ML estimates for known or invented materials (not simulated directly).

Compound  Space group  Method  Rigidity modulus [GPa]
Bi5HfPaWO15  Cc, #9  ML-r2SCAN meta-GGA  49
Sc2RhAl3  R-3m, #166  ML-r2SCAN meta-GGA  77
Ni5Nb3O12  R3  ML-r2SCAN meta-GGA  71
Fe5CoSiSn6Ge  P4mm, #99  ML-DFT (PBEsol)  70
La3SiSn2  C2/c  ML-r2SCAN+rVV10  29.4
MgSi4C4  R-3m  ML-r2SCAN meta-GGA  163
Y6Tl16Sn19Hg7At6Pd  C2/c, #15  ML-r2SCAN+rVV10  14.1
NiAs-type titanium monosulfide  -  ML-r2SCAN meta-GGA  87
MgSnTeO6  P312  ML-r2SCAN meta-GGA  70
CaRhGe2  Cmcm, #63  ML-r2SCAN+rVV10  36.2
Ca3Ga4Ge4  C2/m, #12  ML-r2SCAN meta-GGA  30.3
Fr4MoWO8  P-1, #2  ML-r2SCAN meta-GGA  7.6